Fe2AgPdO6 (space group C2/c) was studied in ML-r2SCAN+U, where its predicted VBM–CBM gap equals 0.13 eV.
Li2MgPaSe4 (space group I-4m2) was studied in ML-DFT-r2SCAN, where its predicted VBM–CBM gap equals 0.43 eV.